Estimates for ideal, clean interfaces

compound, method, remark, separation work [J m-2]
Fm-3m potassium chloride (100) deposited on F-43m indium arsenide (100), estimated r2SCAN+rVV10, -, 0.35
Pm-3m ScPt3(100) on Cmme Pb2OClF(010), estimated r2SCAN+rVV10, this method failed a lab check: work of separation, 0.9
I4/mcm Ta2Ni(211) deposited on Pm-3m ZrRu(110), estimated r2SCAN+rVV10, -, 4.55
P6_3/mcm Sc5Si3(10-10) deposited on P6_3mc zinc oxide (11-20), estimated r2SCAN+rVV10, this method failed a lab check: work of separation, 2.72
P63/mmc TlInS2(0001) on R-3m Th3N4(0001), estimated r2SCAN+rVV10, -, 0.37
Im-3m tantalum(110) deposited on P-3m1 palladium ditelluride (0001), estimated r2SCAN+rVV10, -, 2.63
P4/nmm barium hydride iodide (001) deposited on F-43m ScPtSb(110), estimated r2SCAN+rVV10, -, 0.33
Fm-3m barium magnesium tungstate (100) deposited on P4/nmm AgLaOS(102), estimated r2SCAN+rVV10, -, 1.38